These calculated values have been blurred a little, so none is exact.

The segregation energy relative to the bulk obtained with approximate HSE06 + spin-orbit coupling for gallium replacing germanium at site 1 (surrounded by 1 Ti and 4 Ge) in atomic plane 1 of sample 1 of an amorphous Ti0.50Ge0.50 contact on germanium is -0.25 eV.
Q: What is the approximate r²SCAN max. E_TS over solute jumps for the Ni–vacancy pair moving on the Au sublattice in Au (remark: 2 of the search's elastic bands or relaxations gave no result, which could hide a lower path)? A: 0.80 eV.
The predicted (-/3-) CTL above the VBM for a vacancy of Sb next to interstitial H in zinc-blende GaSb (F-43m) (remark: v_Sb–H_i(-1) can rearrange into a lower defect; v_Sb–H_i(-3) can rearrange into a lower defect; v_Sb–H_i can rearrange into a lower defect; at or just beyond a band edge in HSE06), using approximate r²SCAN, is 0.82 eV.
Entry for Sc substituting for Al or Ga at the Al0.25Ga0.75As/GaAs(001) interface (1.56·10¹⁴ at./cm²): approximate HSE shift in band alignment of Al0.25Ga0.75As with respect to GaAs = -0.01 eV.
The approximate r²SCAN lowest energy found relative to the nearest-neighbour configuration for defects 4.56 Å apart in charge state -2 for a Ge-on-Zr substitution complexed with a Mg-on-Zr substitution (Ge_Zr–Mg_Zr) in monoclinic ZrO2 is 0.19 eV.
The approximate r²SCAN data give the metastable (-/2-) CTL above the VBM for In on Hf's site next to La on Hf's site in monoclinic HfO2 (P21/c) as 0.34 eV.
The predicted pairing energy for F_O^+ + N_O^3+ → (F_O-N_O)^4+ (positive means attraction) for a F-on-O substitution complexed with a N-on-O substitution (F_O–N_O) in beta-Ga2O3 (C2/m) (remark: F_O–N_O(+4) may not be converged), using approximate r²SCAN, is about -1.21 eV.
With exchange and correlation described by approximate r2SCAN+rVV10 with HSE06 band edges, the E_c(CrSBr) - E_c(MgSe2) for the orthorhombic CrSBr(001)/cubic MgSe2(100) heterojunction is -1.7 eV.
